These calculated values have been blurred a little, so none is exact.

For a system consisting of diffusion of the In_Ti-V_Ti complex in C54 titanium disilicide, the approximate r²SCAN 3D migration energy E_m (upper bound) is about 4.6 eV.
The approximate r²SCAN 3D migration energy E_m (upper bound) for aluminum interstitial migration in 4H-carborundum (+1 charge state) is about 1.35 eV.
For reference, the approximate r²SCAN 3D migration energy E_m (upper bound) for Cl migration by the vacancy mechanism in WSe2 (P63/mmc, bulk 2H, on Se's site, paired with a vacancy of Se, charge +1) is about 5.19 eV.
The 3D migration energy E_m (upper bound) obtained with approximate r²SCAN for nickel interstitial migration in zircon-type ZrSiO4 (+2 charge state, unpaired electrons: 2) is about 2.89 eV.
